These calculated values have been blurred a little, so none is exact

When Ge replacing a La atom next to a V_La vacancy in hexagonal La2O3 [P-3m1] is calculated with approximate HSE06 (remark: the host may rearrange around Ge_La–v_La(+1); the host may rearrange around Ge_La–v_La(0); Ge_La–v_La can rearrange into a lower defect), the thermodynamic +1/0 level above the valence band is 1.35 eV.

When Zr interstitial in charge state +2 in GaN [P63mc] (wurtzite) is calculated with approximate HSE06, the energy barrier for diffusion (excluding formation) (within the (0 0 1) plane) is 2.27 eV.

When W at a Hf site paired with an O_i interstitial in monoclinic HfO2 [P21/c] is calculated with approximate HSE06, the charge-neutral pair binding energy is 2.38 eV.

When a complex of one Si atom in place of a host Al atom and a vacancy left by a missing As atom at nearest-neighbour separation in zinc-blende AlAs [F-43m] is calculated with approximate HSE06 (remark: Si_Al–v_As can rearrange into a lower defect), the transition level above valence band (0/-1) is 1.74 eV.